Calculated results with some random noise added

Calculations on the nearest-neighbour configuration of the Al vacancy and substitutional Ca on the Al site in α-Al2O3 with approximate HSE06 (remark: Ca_Al–v_Al(+2) can rearrange into a lower defect; the host may rearrange around Ca_Al–v_Al(+2); Ca_Al–v_Al(+1) can rearrange into a lower defect; a lower state of Ca_Al–v_Al(+1) may be missing; Ca_Al–v_Al can rearrange into a lower defect) yield a (+2/+1) level measured from the valence band maximum of 0.3 eV. With approximate HSE06, we obtain for the Ca_Hf substitutional defect next to one In atom in place of a host Hf atom in monoclinic HfO2 (P21/c) (remark: the host may rearrange around Ca_Hf–In_Hf(0); the host may rearrange around Ca_Hf–In_Hf(-1)) a 0/-1 ionization level above the VBM of 0.79 eV. Calculations on Si on the Ga sublattice and a single Cd atom replacing Ga side by side in hexagonal GaN with approximate HSE06 yield a E(+1/0) − E_VBM of -0.04 eV. Calculations on Cl replacing an O atom next to Ga at a Zr site in monoclinic ZrO2 with approximate HSE06 yield a E(0/-2) − E_VBM of 5.03 eV.